- Tl₂HfF₆ (331) (Fm3̄m), from the bulk band edges: ML-r2SCAN+U ionization energy 7.75 eV
- VCoSi on ZnO(0001): ML-r2SCAN with HSE06 band edges (remark: this method failed a lab check) electron barrier -0.66 eV
- TiYO₃ (011̄8) (R3̄): ML-RPBE adsorption energy of N by RPBE -0.80 eV
- AuAl₂/Ga₂AsSb (001) metal-semiconductor junction: ML-r2SCAN interface energy 0.77 J/m²
- InAl2Sb3 (Cc), Pd on In's site: ML-HSE06 (remark: further charges may be stable) transition level above valence band (0/-1) 0.40 eV
- Bi₃SbSe₆ (R3̄m), missing Bi atom, in the growth that favours it most: ML-r2SCAN+rVV10 with HSE06 band edges (remark: further charges may be stable) formation energy with Fermi level in mid gap 0.87 eV
- Ga₂O₃ (011̄2) [R3̄c]/CdTiP₂ (110) [I4̄2d]: ML-r2SCAN+rVV10 (remark: this method failed a lab check) work of separation 1.42 J/m²
- Pd(Ba) alloy at 650 K: ML-r2SCAN free energy of segregation to grain boundaries -1.42 eV
- MgAg (Cmcm): ML-r2SCAN phonon-limited resistivity at 300 K 4.63 μΩ cm
- amorphous Si81Al19 oxynitride with 19% N: ML-HSE06 (remark: a learned potential made the glass) estimated gap with tail states 5.06 eV
- Yb₂SnGe₂ (301) (P4/mbm): ML-r2SCAN adsorption energy of F by r2SCAN -2.44 eV
- a-ZrO₂ covered by ReTa: ML-r2SCAN (remark: a learned potential made the glass) unrelaxed work of separation 3.64 J/m²
- Ag (100) [Fm3̄m]/MoSe₂ (0001) [P6₃/mmc]: ML-r2SCAN+rVV10 (remark: this method failed a lab check) work of separation 0.76 J/m²
- Ge₂(AlO₃)Br (P321), missing O atom, in the growth that favours it most: ML-r2SCAN with HSE06 band edges (remark: further charges may be stable) formation energy with Fermi level in mid gap 2.12 eV
- CsLu(O₂)₂ (101) (I4₁/a): ML-r2SCAN+rVV10 surface energy 0.46 J/m²
- IrTe₂ contact to monolayer PdS₂: ML-r2SCAN+rVV10 with HSE06 band edges (remark: this method failed a lab check) electron barrier 0.95 eV